Machine-learning estimates, not calculations

| crystal | space group | case | functional | remark | result |
|---|---|---|---|---|---|
| monoclinic HfO2 | - | P on the Hf sublattice and the Li interstitial on neighbouring sites | surrogate HSE06 | - | complex binding energy with E_F at the conduction band's bottom 1.39 eV |
| ceria (CeO2) | Fm-3m | nearest-neighbour configuration of Ge substituting for Ce and one H atom in an interstitial position | ML-HSE06 | shallow levels aren't counted | +1/-1 charge-state transition energy above the VBM 2.89 eV |
| monoclinic ZrO2 | P21/c | 1NN complex of one Ta atom in place of a host Zr atom with the Nb_Zr substitutional defect | ML-estimated HSE06 | - | energy lowering upon pairing, Nb_Zr(-1) + Ta_Zr(0) → Nb_Zr–Ta_Zr(-1) 0.09 eV |
| wurtzite GaN | P63mc | Lu on Ga's site next to Sc on Ga's site | surrogate HSE06 | - | binding energy associated with Lu_Ga(0) + Sc_Ga(0) → Lu_Ga–Sc_Ga(0) -0.01 eV |
| zinc-blende BAs | - | Hf_i with charge +1 | surrogate r2SCAN | - | energy barrier for diffusion (excluding formation) 2.15 eV |
| α-Al2O3 | - | nearest-neighbor pair of interstitial O and Ca substituting for Al | ML-predicted HSE06 | shallow levels aren't counted | thermodynamic +1/0 level above the valence band 0.91 eV |
| rock-salt MgO | - | Co interstitial carrying total charge +3 | ML-estimated r2SCAN | - | kinetic barrier to long-range diffusion 0.93 eV |
| α-quartz SiO2 | - | extra, interstitial H atom paired with an extra, interstitial N atom | ML-predicted HSE06 | - | binding energy of the pair in charge state +2 -0.86 eV |
| 2H-WSe2 | - | Nb_W-Sc_W complex | ML-predicted HSE06 | shallow levels aren't counted | transition level for -1/-2 relative to the VBM 0.78 eV |
| ZnSe | - | Re_Zn + V_Zn complex [+3], zinc-blende | ML-r2SCAN | - | hopping barrier for long-range diffusion 2.03 eV |
| monoclinic Ga2O3 | - | Li_i-N_i pair | estimated HSE06 | - | binding energy (positive if they attract) (Li_i(+1) + N_i(-1) → Li_i–N_i(0)) 1.05 eV |
| fluorite CaF2 | - | nearest-neighbor pair of a vacant Ca site and N in place of one F atom | ML-estimated HSE06 | - | binding energy (Fermi level at the conduction band's bottom) -1.48 eV |